Surrogate-model predictions

estimated HSE06 predicts that the S_O substitutional defect directly beside an interstitial Fe atom in alpha-quartz SiO2 in P3221 (remark: shallow levels aren't counted) has a transition level for 0/-1 relative to the VBM of 7.43 eV. ML-HSE06 predicts that vacancy-assisted Br on O sites (with V_O) in the +3 charge state in Al2O3 in R-3c (corundum) has a hopping barrier for long-range diffusion of 2.48 eV. ML-predicted HSE06 gives Fe at a site normally held by Si directly beside the P-on-Si substitution in β-Si3N4 in P63/m a binding energy of the neutral pair of 4.41 eV. ML-HSE06 gives the Be-on-Ga substitution with As on the Ga sublattice as its nearest neighbour in zinc-blende GaAs a fixed-charge binding energy for As_Ga(+1) + Be_Ga(-1) → As_Ga–Be_Ga(0) of 0.3 eV. surrogate HSE06 gives the Sc_Hf-Te_O complex in ferroelectric orthorhombic HfO2 (remark: shallow levels aren't counted) a ε(+3/+1) above the valence band maximum of 1.5 eV. ML-predicted HSE06 gives a gold atom occupying a silicon site paired with a Na_i interstitial in 4H-SiC in P63mc a pair binding energy (Au_Si(-2) + Na_i(+1) → Au_Si–Na_i(-1)) of 1.57 eV. surrogate HSE06 gives Sn on the Y sublattice and the Cd_Y substitutional defect side by side in bixbyite Y2O3 a binding energy associated with Cd_Y(-1) + Sn_Y(-2) → Cd_Y–Sn_Y(-3) of -0.21 eV. ML-r2SCAN gives Au atom at an interstitial site in the -1 charge state in YF3 (orthorhombic) a diffusion barrier of 0.96 eV.